ML estimates for known or invented materials.

1. Lu$_{2}$Ga$_{6}$B$_{2}$O$_{15}$ (space group Fddd, #70): ML-HSE06 electronic dielectric constant 3.5